Calculated results with some random noise added

With approximate HSE06, we obtain for Co on interstitial sites [0] in SiC (4H, unpaired electrons: 1) an activation energy for migration (within the (0 0 1) plane) of 2.03 eV.